Approximate values from a learned model for materials that may not exist.

ML-HSE06 + SOC run on In0.1875Al0.8125N/In0.0625Al0.9375N on ZnO(0001) (remark: this method failed a lab check) finished: barrier height for holes going from In₀.₁₈₇₅Al₀.₈₁₂₅N to In₀.₀₆₂₅Al₀.₉₃₇₅N = 0.11 eV
ML-HSE06 + SOC run on GaAs₀.₀₆₂₅P₀.₈₁₂₅Sb₀.₁₂₅/AlAsP (93.75% P) (substrate: In₀.₅Al₀.₅As(001)) (remark: this method failed a lab check) finished: barrier height for holes going from GaAs₀.₀₆₂₅P₀.₈₁₂₅Sb₀.₁₂₅ to AlAs₀.₀₆₂₅P₀.₉₃₇₅ = 0.72 eV